Estimates, from a fitted model

Columns: ML-estimated cell parameter a [Å]; ML-estimated atomic volume [Å³ per atom]; ML-estimated formation enthalpy [eV/atom]
GeIn4Te7 [P-3m1]: 7.71, 33.5, -0.35
GaBa2N2Cl [R-3m]: 4.929, 22.7, -1.3
P2.06Mo5Si0.94 [I4/mcm]: 8.19, 14.10, -0.49
V2.42Ga0.58O4 [Fd-3m]: 7.30, 10.04, -2.4
LiB6Cl6 [Pa-3]: 10.86, 18.20, -0.9
La3BiCl3 [I4132]: 11.20, 30.4, -2.0
Ru4In12Nd [Im-3]: 8.48, 21.5, -0.27
Ba3P2 (barium phosphide) [Ia-3]: 10.17, 35.3, -1.2